A fitted model's guesses for real and hypothetical materials (not simulated directly).

When Hf3Zr3PdPtRh4 (I-4m2, tetragonal) is calculated with ML-r²SCAN, the Young's modulus of elasticity is 79 GPa.